## dicobalt silicide (Fm3̄m), (210) slab
ML-PBEsol results
E_vac − EF: 4.84 eV

## Ge4 Si1 Sn3 (I4̄2m), temperature: 300
ML-r²SCAN+rVV10 results
direction-averaged phonon thermal conductivity of the isotopically pure crystal at room temperature from the Boltzmann transport equation with r2SCAN: 27.5 W/(m·K)